ML-r2SCAN meta-GGA predicts that tetragonal Co3RhSc4 (#123) has a modulus of elasticity in shear of 68 GPa.